Surrogate-model predictions

Q: What does ML-r2SCAN+rVV10 give for the hexagonal Co(0001)/AlP(111)A interface (remark: this method failed a lab check: work of separation)?
A: The work of separation is 2.73 J/m².

Task: estimate the ML-r2SCAN+rVV10 result for R-3c AlF3(01-12) on R-3m SrZrN2(10-14).
Answer: work of separation 0.58 J/m²

Q: What does ML-r2SCAN+rVV10 give for the Nb₃Au(100)/ZrW₂(100) interface?
A: The work of separation is 5.93 J/m².

Q: What does ML-r2SCAN+rVV10 give for the ZrRu(100)/Ca₂SnO₄(010) interface (remark: this method failed a lab check: work of separation)?
A: The work of separation is 4.14 J/m².

Q: What does ML-r2SCAN+rVV10 give for the Mo(110)/Pd(111) interface?
A: The work of separation is 5.1 J/m².

Q: What does ML-r2SCAN+rVV10 give for the CoSi₂(111)/SrMg₂N₂(0001) interface (remark: this method failed a lab check: work of separation)?
A: The work of separation is 2.25 J/m².

Task: estimate the ML-r2SCAN+rVV10 result for Ag(001) bonded to CaSnO₃(001) (orthorhombic perovskite type) (remark: this method failed a lab check: a work of adhesion's change between two substrates).
Answer: work of separation 1.04 J/m²

Q: What does ML-r2SCAN+rVV10 give for the YGe₃(010)/Nb₂C(100) interface?
A: The work of separation is 3.28 J/m².